Machine-learning estimates, not calculations

compound	functional	remark	work of separation [J/m²]
Cmcm ScGe(001) on Fm-3m RbF(100)	surrogate r²SCAN+rVV10	this method failed a lab check: work of separation	0.7
PtCoO2(0001) on Nb3Pt(110)	surrogate r²SCAN+rVV10	-	6.6
In(001) on LiGa(110)	surrogate r²SCAN+rVV10	-	1.2
Fm-3m ScSe(100) on I4/mmm MoSi2(110)	surrogate r²SCAN+rVV10	-	2
P63/mmc Cr2AlC(0001) on P42/mnm Ti2N(111)	surrogate r²SCAN+rVV10	-	4.7
Ti(10-11) on rhombohedral LaAlO3(10-14)	surrogate r²SCAN+rVV10	this method failed a lab check: work of separation	2.4
CeO2(111)/TiAl(101) interface	surrogate r²SCAN+rVV10	this method failed a lab check: a work of adhesion's change between two substrates	2.8
Fm-3m Na2Se(111) on R-3c Cr2O3(01-12)	surrogate r²SCAN+rVV10	-	0.7
TmAu(110) on NbSe3(001)	surrogate r²SCAN+rVV10	-	2.1
NaCl(001)/CoAl(110) interface	surrogate r²SCAN+rVV10	this method failed a lab check: a work of adhesion's change between two substrates	0.3
Pt2Ge(10-10) on PaN(100)	surrogate r²SCAN+rVV10	-	3.4
V3Si(110) on SnO2(100)	surrogate r²SCAN+rVV10	this method failed a lab check: work of separation	4.7
4H-type SiC(11−20)/Co(0001) interface	surrogate r²SCAN+rVV10	this method failed its lab check	3.5
VC(001)/CoAl(110) interface	surrogate r²SCAN+rVV10	this method has passed no lab check, and failed one on pairs that react	2.8
LaMg(110) on TaO2(110)	surrogate r²SCAN+rVV10	-	2.1
Im-3m Li(110) on Pm-3m ZrRu(111)	surrogate r²SCAN+rVV10	-	2.6